formula; symmetry; functional; remark; result
Mn₂CH; P3m1; ML-r²SCAN; -; room-temperature resistivity 30.5 μΩ cm
ZnGa2SiO6; Aem2; ML-r²SCAN; -; mean linear CTE at room temperature 3.7 10⁻⁶/K
LaSi on c-BN(110); -; ML-r2SCAN with HSE06 band edges; this method failed a lab check; Ec − EF at the interface 2.27 eV
C₆H₁₂P₂S₂; P2₁/c; ML-r2SCAN+rVV10; without LO-TO splitting; highest Γ-point phonon frequency 3006 cm⁻¹